crystal & space group & case & method & result \\
\hline
Ca$_{15}$Ti$_{16}$SnO$_{48}$ & Fmm2 & - & ML-DFT-HSE06 & magnetic moment 0.000 μB/atom \\
Al$_3$Fe$_3$Au & Fm-3m & - & ML-DFT-r2SCAN & vibrational free energy (50 K) 39.8 meV/atom \\
Rb$_3$GdI$_6$ & C2 & - & ML-r2SCAN+rVV10 shifted to the HSE06 gap & onset of direct absorption at 10 per μm 5.14 eV \\
Ba$_2$OS & Pmmn & at 300 K & ML-r2SCAN+rVV10 & frequency below which heat is carried (50%) 42.3 cm-1 \\
NaV$_2$(P$_2$O$_7$)$_2$ & P-1 & - & ML-DFT-HSE06 & predicted least direct gap 1.49 eV \\
KAg$_2$NbBr$_8$ & P-1 & - & ML-DFT-HSE06 & predicted band gap with spin-orbit coupling 0.85 eV \\
V4CoIr5 & P4/mmm & - & ML-DFT-r2SCAN & interband ε2 (5 eV) 10.2 \\
AgPO$_4$ & P222$_1$ & - & ML-DFT-r2SCAN & distance to the next conduction band 0.01 eV \\